According to ML-r²SCAN+U, KFe3(SeO4)2(OH)6 [R-3m] has a high-frequency dielectric constant ε_∞ of 3.42.
At the ML-HSE06 level, CaNiIO6 [P312] shows a high-frequency dielectric constant ε_∞ of 4.09.
At the ML-r2SCAN level, Zn2Ta2O7 [C2/c] shows an electronic part of the relative permittivity at the r²SCAN level of 3.75.
According to ML-r²SCAN+U and HSE06, CoCO3 [P2/c] has a high-frequency dielectric constant ε_∞ of 3.22.
At the ML-r²SCAN+U and HSE06 level, Bi2Ni2O5 [P21212] shows a high-frequency dielectric constant ε_∞ of 5.68.
According to ML-HSE06, SrAl2C2 [P-3m1] has a high-frequency dielectric constant ε_∞ of 7.90.
At the ML-r2SCAN level, MnCN2 [P63/mmc] shows a high-frequency dielectric constant ε_∞ of 4.87.
According to ML-HSE06, LaAlO3 [Pnma] has a high-frequency dielectric constant ε_∞ of 4.12.
According to ML-r2SCAN, CsNi2S3 [P-3m1] has an electronic part of the relative permittivity at the r²SCAN level of 8.9.
At the ML-HSE06 level, Pb2CrSbO6 [P21/m] shows a high-frequency dielectric constant ε_∞ of 5.65.
According to ML-r2SCAN, DyAgSe2 [P212121] has an electronic part of the relative permittivity at the r²SCAN level of 7.77.
At the ML-r²SCAN+U and HSE06 level, Ag3Cu5O4 [C2/m] shows a high-frequency dielectric constant ε_∞ of 6.08.
According to ML-HSE06, NiSc2PdO6 [R3] has a high-frequency dielectric constant ε_∞ of 5.67.
At the ML-HSE06 level, As2S3 [I213] shows a high-frequency dielectric constant ε_∞ of 5.01.
At the ML-r2SCAN level, BeZr6Br12 [R-3] shows a high-frequency dielectric constant ε_∞ of 6.08.
At the ML-HSE06 level, RuCo2Mo2O10H3 [C2/m] shows a high-frequency dielectric constant ε_∞ of 4.24.
According to ML-r²SCAN and r²SCAN+rVV10, BeNiHfS4 [Pnma] has a high-frequency dielectric constant ε_∞ of 9.3.
According to ML-HSE06, MgV2O4 [Pbcm] has a high-frequency dielectric constant ε_∞ of 4.68.
At the ML-HSE06 level, SrPdF5 [C2/c] shows a high-frequency dielectric constant ε_∞ of 2.76.
According to ML-HSE06, CsPbVO4 [Pnma] has a high-frequency dielectric constant ε_∞ of 3.57.
At the ML-HSE06 level, BiBr2F [C2221] shows a high-frequency dielectric constant ε_∞ of 4.54.
At the ML-r2SCAN level, Cs4Ru(CN)6 [C2/m] shows a high-frequency dielectric constant ε_∞ of 2.63.
At the ML-HSE06 level, SrGa4O10 [P-1] shows a high-frequency dielectric constant ε_∞ of 3.07.
According to ML-r²SCAN+U and HSE06, Mg2VWO6 [P1] has a high-frequency dielectric constant ε_∞ of 5.20.